About these data: all values are estimated by a machine-learned model of the named method and are neither calculated nor measured. Some random noise has been added.

In this work, the relaxed separation work for RuAl(110) on tungsten carbide-type MoC(10-10) with 4.1 atoms of B per square nanometre where the two meet (remark: this method has passed no lab check, and failed one on pairs that react) at the ML-r2SCAN+rVV10 level is 4.00 J/m².
The ML-r2SCAN+rVV10 result for the work of separation (relaxed separated slabs minus the joined interface, per unit area, with the impurity on its preferred side) of the Ni(001)/Pd-ended PdCoO2(0001) (delafossite structure) stack with N at an areal density of 10.4 nm^-2 between the layers (remark: this method has passed no lab check, and failed one on pairs that react) is 3.12 J/m².
The work of separation after relaxation for the Bi(0001)/HfO2(110) (polar orthorhombic hafnia structure) boundary decorated with 1.4e15 Mn atoms per square centimetre (remark: not checked against measurements), according to ML-r2SCAN, is 1.2 J/m².
For the Cr(110)-on-La2O3(0001) (A-type sesquioxide structure) interface carrying an amount of Cl equivalent to 1/4 ML (remark: this method failed a lab check: a work of adhesion's change between two substrates), we find the ML-r2SCAN+rVV10 relaxed work of separation (cost per unit area of detaching the film, with the impurity on the more favourable face) to be 0.8 J/m².
As for the Ag(001)-on-Ta-ended ε-TaN-type TaN(0001) interface carrying 10.3 B atoms per square nanometre (remark: this method has passed no lab check, and failed one on pairs that react), the work of separation with ML-r2SCAN+rVV10 comes out at 2.4 J/m2.
System: a layer of Ga(010) on a substrate of NiSi2(110) (fluorite structure) with F at 0.50 monolayer coverage sandwiched between them (remark: this method has passed no lab check, and failed one on pairs that react); functional: ML-r2SCAN+rVV10; work of separation (relaxed, with the impurity staying on whichever surface gives the lower energy): 1.4 J/m2.
The value we adopt for the ML-r2SCAN+rVV10 relaxed separation work (lower of the values for leaving the impurity on the film or on the substrate) of Ag(111) on WSi2(001) (molybdenum disilicide structure) with an amount of F equivalent to 0.83 ML trapped beneath the film (remark: this method has passed no lab check, and failed one on pairs that react) is 0.68 J/m².
For reference, the ML-r2SCAN+rVV10 relaxed work of separation (impurity left on the energetically preferred surface) for TiN(001) on fluorite-type NiSi2(110) with an amount of F equivalent to 0.11 ML where the two meet (remark: this method has passed no lab check, and failed one on pairs that react) is about 0.7 J/m².
For the Mg(0001)/LiF(110) (rock salt structure) interface after the addition of O at 11.5 atoms per nm² (remark: not checked against measurements), ML-r2SCAN gives the relaxed separation work as about 1.4 J/m2.
Entry for Ru(0001) bonded to C-ended tungsten carbide-type WC(0001) with 1/3 ML of H in between (remark: this method has passed no lab check, and failed one on pairs that react): ML-r2SCAN+rVV10 relaxed separation work = 4.27 J/m2.
Here the work of separation (relaxed separated slabs minus the joined interface, per unit area, with the impurity on its preferred side) for the RuAl(110)-on-YB2(10-11) (aluminium diboride structure) interface carrying an amount of B equivalent to 0.12 ML (remark: this method has passed no lab check, and failed one on pairs that react) is given by ML-r2SCAN+rVV10 as 3.6 J/m².
Modelling Sn(100)/MoB2(10-14) (rhombohedral MoB2 structure) with H impurities at 1.3e15 cm⁻² between film and substrate (remark: not checked against measurements) with ML-r2SCAN, one finds that the interfacial work of separation is about 0.23 J/m².
For the separation energy per unit area (after relaxation, impurity kept on the side that minimizes the energy) for an interface holding F at 11.5 atoms per nm² between TiAl(101) and BeAl2O4(101) (olivine structure) (remark: not checked against measurements), the ML-r2SCAN value is about 0.5 J/m2.
For the relaxed work of adhesion of N-ended Ta2N(-12-11) (ε-Fe2N structure) covered first with 8.8 atoms of N per square nanometre and then with NiAl(110) (remark: this method has passed no lab check, and failed one on pairs that react), ML-r2SCAN+rVV10 yields 2.4 J/m².
The short answer is that the ML-r2SCAN+rVV10 film-substrate work of separation (including relaxation, with the impurity remaining on the surface where it is more stable) for rock salt-type MgO(110) coated with Ru(0001), with an amount of B equivalent to 0.45 ML at the boundary (remark: this method failed a lab check: a work of adhesion's change between two substrates) is 3.7 J/m².
At the ML-r2SCAN+rVV10 level, the relaxed adhesion energy (work per area to split the interface, minimized over which surface keeps the impurity) for the Sb(0001)/ε-TaN-type TaN(10-11) junction incorporating S at 2.14 monolayer coverage (remark: this method has passed no lab check, and failed one on pairs that react) is 0.6 J/m².
